# Estimates from a network trained on simulations (not simulated directly)

formula & symmetry & case & theory & remark & result \\
\hline
Ni(001)/AlN(11−20) (wurtzite structure) interface & - & - & ML-r²SCAN+rVV10 & this method failed a lab check & ideal work of separation 2.53 J m-2 \\
MnInGaAlO6 & No. 1 & (011) surface plane, from the bulk band edges & ML-HSE06 hybrid DFT & - & ionization potential (IP) 6.82 eV \\
ScIrIn & P-62m & - & ML-r2SCAN meta-GGA & - & bulk resistivity at room temperature 64 μΩ·cm \\
Y3ScS6 & No. 58 & for T = 300 K & ML-r2SCAN meta-GGA & - & lattice thermal conductivity κ_l in the absence of isotopic disorder 2.27 W/(m K) \\
non-crystalline FeMgBP (atomic ratio Fe:Mg:B:P = 31:19:26:24) & - & - & ML-r2SCAN meta-GGA & a learned potential made the glass & material density 4.42 g/cm^3 \\
Ag(100) contact to 1L-Bi2Se3 & - & - & ML-r²SCAN+rVV10 with HSE06 band edges & this method failed a lab check & n-type barrier height -0.89 eV \\
Ag2CdSiTe4 & No. 121 & - & ML-r²SCAN+rVV10 & - & hole mass 0.52 m_e \\
MgGe64 & No. 215 & (100) surface plane & ML-r2SCAN meta-GGA & - & γ_surf 1.02 J m-2 \\